Rough figures, taken from calculations and perturbed at random

HfO2 (space group P21/c), Si migration by the vacancy mechanism, monoclinic, on Hf's site, paired with a vacancy of Hf, charge -4 by approximate HSE06 → migration barrier (along [1 -1 -1]) 5.1 eV
4H-SiC (space group P63mc), vacant Si site beside an O_C substitution by approximate HSE06 (remark: v_Si can rearrange into a lower defect) → stabilization energy of the pair in O_C(+2) + v_Si(-1) → O_C–v_Si(+1) 3.52 eV
alpha-quartz SiO2, complex of the V_Si defect and the S_O substitutional defect at nearest-neighbour separation by approximate HSE06 → ε(+2/0) − E_V 4.15 eV
rutile GeO2, V_O vacancy next to a H_i interstitial by approximate HSE06 (remark: the atom fills the vacancy; at or just beyond a band edge in HSE06) → ε(+1/-1) above the valence band maximum 3.82 eV
wurtzite AlN, single N vacancy with the Zr_Al substitutional defect as its nearest neighbour by approximate HSE06 (remark: Zr_Al–v_N(+4) may not be converged; at or just beyond a band edge in HSE06) → +4/+3 ionization level above the VBM 0.43 eV
In2O3 (space group Ia-3), interstitial Cr diffusion, bixbyite, charge +3, unpaired electrons: 3 by approximate r2SCAN (remark: r2SCAN's barrier changed by -0.30 eV from the smaller supercell to the larger, so it may not be converged in the cell's size) → migration barrier (in all three dimensions) 1.49 eV
silicon, interstitial O beside a Pt atom occupying a Si site by approximate HSE06 → binding energy for Pt_Si(+1) + O_i(0) → Pt_Si–O_i(+1) 0.48 eV
Hf0.5Zr0.5O2 in hafnia's polar orthorhombic form, with Hf and Zr in alternate (001) planes, substitutional fluorine on the oxygen sublattice next to lanthanum replacing a hafnium atom by approximate HSE06 → binding energy (positive if they attract) (between neutral defects) 4.81 eV
ZrSiO4 (space group I41/amd), S substituting O and migrating via a O vacancy in charge state 0, zircon-type by approximate HSE06 (remark: At the highest saddle the closed shell isn't the lowest electronic state) → migration barrier (in all three dimensions) 4.37 eV
SrTiO3 (space group I4/mcm), +4 state of mobile interstitial Sn, tetragonal by approximate HSE06 → energy barrier for diffusion (excluding formation) (in all three dimensions) 1.94 eV
bulk hexagonal BN, complex of Be at a B site and a V_B vacancy by approximate HSE06 (remark: Be_B–v_B can rearrange into a lower defect) → transition level above valence band (-1/-2) 2.93 eV
wurtzite ZnO, 1NN complex of substitutional Si on the Zn site with Cu at a site normally held by Zn by approximate HSE06 → binding energy for all-neutral constituents 0.96 eV